{"compound": "Ta (110)/C49-type ZrSi2 (001)", "method": "ML-r2SCAN+rVV10", "remark": "this method failed a lab check", "work of adhesion (lesser of the work of separation and twice the metal surface energy) [J m⁻²]": 3.95}
{"compound": "Cd (0001)/sinoite-type Si2N2O (110)", "method": "ML-r2SCAN+rVV10", "remark": "this method failed a lab check", "work of adhesion (lesser of the work of separation and twice the metal surface energy) [J m⁻²]": 0.93}
{"compound": "CoAl (110)/wolframite-type MgWO4 (010)", "method": "ML-r2SCAN+rVV10", "remark": "this method failed a lab check", "work of adhesion (lesser of the work of separation and twice the metal surface energy) [J m⁻²]": 0.76}
{"compound": "Os(0001) on OsO2(101) (rutile structure)", "method": "ML-r2SCAN+rVV10", "remark": "this method failed a lab check", "work of adhesion (lesser of the work of separation and twice the metal surface energy) [J m⁻²]": 2.98}
{"compound": "Ti (0001)/rock salt-type NbN (001)", "method": "ML-r2SCAN+rVV10", "remark": "this method failed a lab check", "work of adhesion (lesser of the work of separation and twice the metal surface energy) [J m⁻²]": 3.71}
{"compound": "Cd (0001)/molybdenum disilicide-type WSi2 (101)", "method": "ML-r2SCAN+rVV10", "remark": "this method failed a lab check", "work of adhesion (lesser of the work of separation and twice the metal surface energy) [J m⁻²]": 0.92}
{"compound": "CuPd (110)/GeO2 (100) (rutile type)", "method": "ML-r2SCAN+rVV10", "remark": "this method failed a lab check", "work of adhesion (lesser of the work of separation and twice the metal surface energy) [J m⁻²]": 0.73}
{"compound": "Pt (111)/N-terminated TaN (0001) (tungsten carbide type)", "method": "ML-r2SCAN+rVV10", "remark": "this method failed a lab check", "work of adhesion (lesser of the work of separation and twice the metal surface energy) [J m⁻²]": 2.62}
{"compound": "W (110)/V-terminated aluminium diboride-type VB2 (0001)", "method": "ML-r2SCAN+rVV10", "remark": "this method failed a lab check", "work of adhesion (lesser of the work of separation and twice the metal surface energy) [J m⁻²]": 6.3}
{"compound": "Ru(0001) on NiGe(210) (MnP structure)", "method": "ML-r2SCAN+rVV10", "remark": "this method failed a lab check", "work of adhesion (lesser of the work of separation and twice the metal surface energy) [J m⁻²]": 3.34}
{"compound": "Ir (111)/wurtzite-type BeO (11−20)", "method": "ML-r2SCAN+rVV10", "remark": "this method failed a lab check", "work of adhesion (lesser of the work of separation and twice the metal surface energy) [J m⁻²]": 0.81}
{"compound": "CuPd (110)/X1 oxyorthosilicate-type La2SiO5 (100)", "method": "ML-r2SCAN+rVV10", "remark": "this method failed a lab check", "work of adhesion (lesser of the work of separation and twice the metal surface energy) [J m⁻²]": 1.13}
{"compound": "Nb (110)/sinoite-type Si2N2O (110)", "method": "ML-r2SCAN+rVV10", "remark": "this method failed a lab check", "work of adhesion (lesser of the work of separation and twice the metal surface energy) [J m⁻²]": 2.55}
{"compound": "Os(0001) on Pd-ended PdCoO2(0001) (delafossite structure)", "method": "ML-r2SCAN+rVV10", "remark": "this method failed a lab check", "work of adhesion (lesser of the work of separation and twice the metal surface energy) [J m⁻²]": 5.0}
{"compound": "Sr (111)/W5Si3-type W5Si3 (101)", "method": "ML-r2SCAN+rVV10", "remark": "this method failed a lab check", "work of adhesion (lesser of the work of separation and twice the metal surface energy) [J m⁻²]": 0.85}
{"compound": "Mo(110) on WSi-ended W5Si3(110) (W5Si3 structure)", "method": "ML-r2SCAN+rVV10", "remark": "this method failed a lab check", "work of adhesion (lesser of the work of separation and twice the metal surface energy) [J m⁻²]": 5.1}
{"compound": "Sb(0001) on Sr-ended SrVO3(001) (cubic perovskite structure)", "method": "ML-r2SCAN+rVV10", "remark": "this method failed a lab check", "work of adhesion (lesser of the work of separation and twice the metal surface energy) [J m⁻²]": 0.55}
{"compound": "CuZn (110)/zircon-type YVO4 (110)", "method": "ML-r2SCAN+rVV10", "remark": "this method failed a lab check", "work of adhesion (lesser of the work of separation and twice the metal surface energy) [J m⁻²]": 0.60}
{"compound": "NiAl (110)/O-terminated delafossite-type PtCoO2 (01−11)", "method": "ML-r2SCAN+rVV10", "remark": "this method failed a lab check", "work of adhesion (lesser of the work of separation and twice the metal surface energy) [J m⁻²]": 2.48}
{"compound": "In(101) on V-ended SrVO3(001) (cubic perovskite structure)", "method": "ML-r2SCAN+rVV10", "remark": "this method failed a lab check", "work of adhesion (lesser of the work of separation and twice the metal surface energy) [J m⁻²]": 0.83}
{"compound": "In (101)/WC-terminated ζ-Fe2N-type W2C (110)", "method": "ML-r2SCAN+rVV10", "remark": "this method failed a lab check", "work of adhesion (lesser of the work of separation and twice the metal surface energy) [J m⁻²]": 1.02}
{"compound": "TiN(001) on NiSi2(110) (fluorite structure)", "method": "ML-r2SCAN+rVV10", "remark": "this method failed a lab check", "work of adhesion (lesser of the work of separation and twice the metal surface energy) [J m⁻²]": 1.54}
{"compound": "TiAl(101) on MgWO4(010) (wolframite structure)", "method": "ML-r2SCAN+rVV10", "remark": "this method failed a lab check", "work of adhesion (lesser of the work of separation and twice the metal surface energy) [J m⁻²]": 1.19}
{"compound": "Sc(0001) on ReO3(110) (rhenium trioxide structure)", "method": "ML-r2SCAN+rVV10", "remark": "this method failed a lab check", "work of adhesion (lesser of the work of separation and twice the metal surface energy) [J m⁻²]": 2.77}